Machine-learning estimates for known or invented materials (not simulated directly)

ML-r2SCAN+rVV10 with HSE06 band edges gives Tl(0001) on LiTaO3(11−20) (lithium niobate structure) a Schottky barrier to the conduction band of 0.88 eV.